Values estimated by a neural network for real and hypothetical materials (not first-principles results):

ML-r2SCAN, without spin-orbit coupling, averaged at 300 K, over all directions gives BiSbO2S (P-1) a mean hole mass of 1.58 mₑ. ML-r2SCAN+rVV10 with HSE06 band edges gives S vacancy in GeS2 (I41/acd) (remark: further charges may be stable) a transition level above valence band (0/-1) of 2.53 eV.